Neural-network predictions (not calculations).

| formula | symmetry | system | theory | remark | total magnetic moment change ΔM [μB] |
|---|---|---|---|---|---|
| Sc2Au2Tl | P4/mbm | neutral vacancy on the Au sublattice (VAu), gold chemical potential at its upper limit | ML-r2SCAN | - | 0.00 |
| KAgZrSeS2 | P2_1/m | neutral vacancy on the S sublattice (VS), sulfur chemical potential at its upper limit | ML-r2SCAN | - | 0.01 |
| TiZnCa | P-62m | neutral Ca vacancy, Ca-rich | ML-r2SCAN | - | 0.03 |
| spinel CuCr2S4 | - | neutral vacancy on the S sublattice (VS), sulfur chemical potential at its upper limit | ML-r2SCAN | - | 1.76 |
| Sn4Se4S | P2_1/m | neutral vacancy on the Se sublattice (VSe), selenium chemical potential at its upper limit | ML-r²SCAN+rVV10 | - | 0.01 |
| NbTi3N4 | Pm-3m | neutral vacancy on the Nb sublattice (VNb), niobium chemical potential at its upper limit | ML-r2SCAN | - | -0.01 |
| HgGeTeO6 | P-6c2 | neutral vacancy on the O sublattice (VO), oxygen chemical potential at its upper limit | ML-r2SCAN | - | -0.01 |
| Sr2HfWO6 | Fm-3m | neutral vacancy on the O sublattice (VO), oxygen chemical potential at its upper limit | ML-r²SCAN+U | - | 0.03 |
| Tm3Ni3Sn4 | I-43d | neutral vacancy on the Ni sublattice (VNi), nickel chemical potential at its upper limit | ML-r2SCAN | 4f moments left out | 0.00 |
| Li3Fe6CoSb | P31m | neutral vacancy on the Co sublattice (VCo), cobalt chemical potential at its upper limit | ML-r2SCAN | - | -0.37 |
| CdSe | P6_3mc | neutral vacancy on the Cd sublattice (VCd), cadmium chemical potential at its upper limit | ML-r2SCAN | - | 0.00 |
| C12H8HgO8S2 | P-1 | neutral vacancy on the H sublattice (VH), hydrogen chemical potential at its upper limit | ML-r²SCAN+rVV10 | - | 1.05 |
| YGa | Cmcm | neutral vacancy on the Y sublattice (VY), yttrium chemical potential at its upper limit | ML-r2SCAN | - | -1.43 |
| CoRhBi | P63/mmc | neutral Bi vacancy, Bi-rich | ML-r2SCAN | - | 0.29 |
| ScMnC2 | P63/mmc | neutral C vacancy, C-rich | ML-r2SCAN | - | 0.97 |
| Ba2SbS2 | P2_1/m | neutral vacancy on the S sublattice (VS), sulfur chemical potential at its upper limit | ML-r2SCAN | - | 0.00 |
| Sc4NiPd3 | Im-3m | neutral vacancy on the Pd sublattice (VPd), palladium chemical potential at its upper limit | ML-r2SCAN | - | 0.00 |
| GaAlO3 | Pna2_1 | neutral vacancy on the O sublattice (VO), oxygen chemical potential at its upper limit | ML-r2SCAN | - | 0.00 |
| PbO3 | P-421m | neutral Pb vacancy, Pb-rich | ML-r²SCAN+rVV10 | - | 0.03 |
| Ca4Fe2O9 | P2_1/c | neutral vacancy on the Fe sublattice (VFe), iron chemical potential at its upper limit | ML-r2SCAN | - | 0.19 |
| Mn3Al2B4 | Immm | neutral vacancy on the B sublattice (VB), boron chemical potential at its upper limit | ML-r2SCAN | - | 0.04 |
| Hf3SiO8 | I-42m | neutral vacancy on the Hf sublattice (VHf), hafnium chemical potential at its upper limit | ML-r2SCAN | - | 1.61 |
| In2GeSe5 | C2/c | neutral In vacancy, In-rich | ML-r2SCAN | - | 0.95 |
| Ca3Nb2O8 | R-3m | neutral vacancy on the Nb sublattice (VNb), niobium chemical potential at its upper limit | ML-r2SCAN | - | 1.00 |